| Compound | Functional | Remark | Predicted E_Tauc [eV] |
|---|---|---|---|
| a-Si–Ta–Sc–Li–O (20.7 at.% Si, 7.1 at.% Ta, 3.7 at.% Sc, 2.4 at.% Li and 66 at.% O) | ML-r²SCAN with HSE06's shift | a learned potential made the glass; this method failed a lab check | 5.42 |
| a-Al–Zn–La–O (18.5 at.% Al, 14.6 at.% Zn, 9.9 at.% La and 57.1 at.% O) | ML-r²SCAN with HSE06's shift | a learned potential made the glass; this method failed a lab check | 4.51 |
| amorphous Te67Zr17Zn11Ti5 oxide | ML-r²SCAN with HSE06's shift | a learned potential made the glass; this method failed a lab check | 3.70 |
| a-TiInSe (atomic ratio Ti:In:Se = 26:17:57) | ML-r²SCAN with HSE06's shift | a learned potential made the glass; this method failed a lab check | 1.65 |
| a-Ge–Ti–O (21.7 at.% Ge, 11.7 at.% Ti and 66.7 at.% O) | ML-r²SCAN with HSE06's shift | a learned potential made the glass; this method failed a lab check | 4.68 |
| amorphous As59Sb14Te19Se8 | ML-r²SCAN with HSE06's shift | a learned potential made the glass; this method failed a lab check | 0.62 |
| a-Bi–La–O (34.4 at.% Bi, 5.6 at.% La and 60 at.% O) | ML-r²SCAN with HSE06's shift | a learned potential made the glass; this method failed a lab check | 2.98 |
| a-Si–Al–B–O–N (15.1 at.% Si, 13 at.% Al, 12.6 at.% B, 40.3 at.% O and 19 at.% N) | ML-r²SCAN with HSE06's shift | a learned potential made the glass; this method failed a lab check | 5.45 |